W(110)/delafossite-type PtCoO$_2$(01−12) interface
functional: ML-r2SCAN+rVV10
remark: this method failed a lab check
work of separation: 3.68 J/m²